Estimates, from a fitted model

# ML-estimated θ_D [kelvins]
Tb₂Al₃P₂ is 370
Li2Se0.01S0.99 is 580
SrSn₂Ir₂ is 210
Rb₃Yb₄AlO₉ is 350
Ta₂Ti₅O₁₄ is 620
Ti₀.₉₄Nb₀.₁₅₄Al₀.₇₂₄₈Ce₀.₁₈₁₂ is 390
Mo₅P₀.₈₅B₂.₁₅ is 500
TmNiIr is 260